Estimated by a model fitted to DFT

theta-Al2O3, Al atom at an interstitial site beside a Re_Al substitution by ML-predicted HSE06 (remark: shallow levels aren't counted) => thermodynamic charge transition level (0/-1) from the valence band 6.1 eV
hexagonal La2O3, manganese at a lanthanum site paired with substitutional silicon on the oxygen sublattice by ML-HSE06 (remark: shallow levels aren't counted) => transition level above valence band (0/-1) 3.26 eV
monoclinic HfO2, N_O-Sn_Hf complex by surrogate HSE06 (remark: shallow levels aren't counted) => transition level above valence band (+4/+3) 1.08 eV
4H-SiC (P63mc), one Zn atom in place of a host Si atom adjacent to the Zn-on-C substitution by estimated HSE06 (remark: shallow levels aren't counted) => ε(-3/-4) − E_V 3.09 eV
diamond-cubic Ge (Fd-3m), nearest-neighbour configuration of the Li_i defect and a single Pt atom replacing Ge by estimated HSE06 (remark: shallow levels aren't counted) => position of the +1/0 level above the VBM 0.19 eV
HfZrO4 (Pc), Ga at a site normally held by Zr directly beside substitutional Lu on the Zr site, an ordered alloy by estimated HSE06 (remark: shallow levels aren't counted) => energy of the +1/0 transition above the valence band top 0.63 eV
β-Ga2O3, 1NN complex of interstitial Ga with Ti substituting for Ga by ML-predicted HSE06 (remark: shallow levels aren't counted) => transition level above valence band (+4/+3) 2.2 eV
bixbyite Y2O3, Cu_Y-Sc_Y complex by ML-HSE06 (remark: shallow levels aren't counted) => energy of the +1/0 transition above the valence band top 0.85 eV